crystal, theory, remark, average cation coordination number
amorphous PO1.98N0.35, ML-r2SCAN+rVV10, a learned potential made the glass, 4.0
amorphous Ba53La47 oxide, ML-r2SCAN+rVV10, a learned potential made the glass, 5.7